Ir2 Pt1 Ti3 [C2/c] by ML-r2SCAN → rigidity modulus 84 GPa
Sc3Cu9Bi4Ir2 [P-62m] by ML-r2SCAN → formation energy from the elements -0.18 eV per atom
Ca2 N8 Si5 [P21], missing calcium atom by ML-HSE06 (remark: further charges may be stable) → transition level ε(0/+1) measured from the VBM 0.33 eV
O2 S1 Y2 [P-3m1], neutral missing sulfur atom, μ_S at the S-rich limit by ML-r2SCAN → E_form 5.38 eV
CuZn(110)/single-layer SnSe by ML-r²SCAN+rVV10 → W_ad (unrelaxed) 0.96 J m⁻²
Cu2GaAlTe4 [I-4] by ML-r²SCAN+rVV10 → isotopically pure average lattice thermal conductivity at room temperature (r2SCAN, BTE) 12.6 W/(m K)
Se16 V11 [P-1] by ML-PBEsol → compression modulus 78 GPa
F6 Fr2 Mo1 Rb1 [Fm-3m] by ML-r²SCAN+U → hole mass 30.7 m0
C4 Ga1 La6 [Cmcm] by ML-r²SCAN, quasi-harmonic to first order → mean linear thermal expansion coefficient at room temperature from r2SCAN 10.2 ppm/K
Ni3Ge on α-Ga2O3(11-20) by ML-r²SCAN with HSE06 band edges (remark: this method failed a lab check) → n-type barrier height 0.87 eV
K0.5Na0.5TaO3/Ca0.5Pb0.5SnO3 interface on LaAlO3(001) by an ML model of a dielectric-dependent hybrid with spin–orbit coupling (remark: this method failed a lab check) → valence band offset ΔE_v (positive if lower in Ca0.5Pb0.5SnO3) -1.26 eV
Ba1 F1 K1 S1 [P4/nmm], missing potassium atom by ML-HSE06 (remark: further charges may be stable) → transition level ε(-1/0) measured from the VBM 0.57 eV
PbS(110) on Tb2O2Te(101) by ML-r²SCAN+rVV10 with HSE06 band edges (remark: 4f levels left out) → valence band offset ΔE_v (positive if lower in Tb2O2Te) -0.05 eV
Sr3Sb9Ta7SiO36 [P1] by ML-r2SCAN → predicted band gap 2.76 eV
Bi1 La1 O3 [Pnma] by ML-GW (G₀W₀@r²SCAN) → predicted band gap 4.18 eV
non-crystalline Ge0.34Si0.25In0.22W0.19O2.08 by ML-r²SCAN+rVV10 (remark: a learned potential made the glass) → Young's modulus of elasticity 54 GPa
BaHf(PO4)2 [C2/m], K on Ba's site by ML-r²SCAN with HSE06 band edges (remark: further charges may be stable) → transition level ε(-1/0) measured from the VBM 1.53 eV
Hg0.4375Cd0.5625Se/Cd0.1875Mg0.8125S0.25Se0.75 interface on InP(001) by ML-HSE06 with spin–orbit coupling (remark: this method failed a lab check) → valence band offset ΔE_v (positive if lower in Cd0.1875Mg0.8125S0.25Se0.75) 1.04 eV
N1 Si1 Ti3 [Cmcm], (130) surface plane by an ML model of the study of adsorption in HSE06+D4 (starting from r²SCAN's structures) → ΔE_ads of Cl (HSE06-D4) -2.90 eV
CdCr2Se2S2 [F-43m] by ML-r2SCAN → CBM effective mass 0.55 m0
Cs2 Pd3 [R-3m] by ML-r2SCAN → compression modulus 22.6 GPa
TiN(001) on Ni2Si(210) (Co2Si structure) by ML-r²SCAN+rVV10 (remark: this method failed a lab check) → separation work 2.03 J m⁻²
BaTiO3/PbTiO3 interface on Ba0.5Sr0.5ZrO3(001) by an ML model of a dielectric-dependent hybrid with spin–orbit coupling (remark: this method failed a lab check) → conduction band offset ΔE_c (positive if lower in BaTiO3) 0.01 eV
Fd-3m LiZn(100) on P42/mnm SnO2(110) by ML-r²SCAN+rVV10 (remark: this method failed a lab check) → ideal work of separation (W_sep) 2.12 J m⁻²